Estimates from a network trained on simulations (not first-principles results):

crystal; space group; functional; density of states at the Fermi energy [per eV per atom]
Sr5Ge2P; I4/mcm; ML-DFT-r2SCAN; 0.0292
SrIn2Fe21Pd15; P-1; ML-DFT-r2SCAN; 0.596
ScZn6Ge4Au2; I4mm; ML-DFT-r2SCAN; 0.227
NbMgRhZn intermetallic; I-4m2; ML-DFT-r2SCAN; 0.167
Ti4Ir3Rh4 intermetallic; Immm; ML-DFT-r2SCAN; 0.529
HfRhPdFe intermetallic; Pmmm; ML-DFT-r2SCAN; 0.458
MgCu6RhAu5; P63/mmc; ML-DFT-r2SCAN; 0.327
Y2Pd3ZnGa4 intermetallic; P-4m2; ML-DFT-r2SCAN; 0.534
CaAgGaAl intermetallic; Amm2; ML-DFT-r2SCAN; 0.281
Y16Ga3SbTe8SeS3; Pmm2; ML-r2SCAN+rVV10; 0.333
Nb4SiC2S; P-6m2; ML-DFT-r2SCAN; 0.387
ScMnSiPt3; Cmmm; ML-DFT-r2SCAN; 0.324
Bi3NiO (bismuth nickel oxide); Cmmm; ML-r2SCAN+rVV10; 0.288
Ac6Sb5S; C2/m; ML-r2SCAN+rVV10; 0.231
ScMg2Ag intermetallic; Pmmm; ML-DFT-r2SCAN; 0.632
Y4MnGa6IrPt8; Cm; ML-DFT-r2SCAN; 0.415
La10Fe5Cu2Ag3C5; P-4; ML-DFT-r2SCAN; 0.563
Ti3PtAu2In3 intermetallic; Cmme; ML-DFT-r2SCAN; 0.430
VPt6Au intermetallic; P4/mmm; ML-DFT-r2SCAN; 1.00
Mg4CuAu2 intermetallic; R-3m; ML-DFT-r2SCAN; 0.298
Al13O3 (aluminum oxide); Amm2; ML-DFT-r2SCAN; 0.267
Ba9NaLa4Ga24F3; P1; ML-DFT-r2SCAN; 0.307
SrB2 (strontium boride); P6/mmm; ML-DFT-r2SCAN; 0.434
Zr2Hf3Ga4 intermetallic; P2_1/c; ML-DFT-r2SCAN; 0.650